Machine-learned estimates follow: all values approximate what the named method would give, and none is a calculation or measurement. Some random noise has been added.

Next is a Ru–Nb defect pair (Ruᵢ–Nb_B) in boron nitride (F4̄3m), where ML-HSE06 hybrid DFT puts the Eb (energy released on pairing) for neutral pair from neutral constituents at about 0.8 eV.
In the ML-r2SCAN meta-GGA description of a single Nb interstitial at the interface of silicon(111) with an overlayer of Pt2Sn3 (remark: an idealized interface), the segregation energy (dopant energy at the best interface site minus that inside the semiconductor) is -2.2 eV.
With the ML-r2SCAN meta-GGA functional, the relaxed work of separation for Ta-terminated ditantalum nitride (0001) covered first with Zr at an areal density of 8.3 nm^-2 and then with indium(101) (remark: not checked against measurements) works out to 2.7 J/m2.
The entry for an interface between rhodium silicide and germanium(110) containing a substitutional Si atom (remark: an idealized interface) records the ML-r2SCAN meta-GGA interface segregation energy (lowest-energy interface site minus semiconductor bulk site) as about 0.06 eV.
With exchange and correlation described by ML-r2SCAN meta-GGA, the segregation energy (energy change on moving the dopant from inside the semiconductor to its most stable interface site) for the Au_i defect at an interface site in the molybdenum disilicide/germanium(110) stack (remark: an idealized interface) is -2.17 eV.
When an extra H atom between lattice sites at the junction of nickel diarsenide (relaxed from COD 9012572) and silicon(001) (remark: an idealized interface) is treated with ML-r2SCAN meta-GGA, the dopant segregation energy (positive if the dopant prefers the semiconductor interior to every interface site) is about -1.26 eV.
Result for one Ta atom in an interstitial position at the buried interface of yttrium-covered germanium(001) (remark: an idealized interface), ML-r2SCAN meta-GGA level, energy of segregation (dopant at the optimal interface site minus dopant in the semiconductor): -2.8 eV.
Modelling Co on Be's site next to interstitial Li in wurtzite BeO (P63mc) with ML-HSE06 hybrid DFT, one finds that the binding energy (positive if they attract) (between neutral defects) is about 1.5 eV.
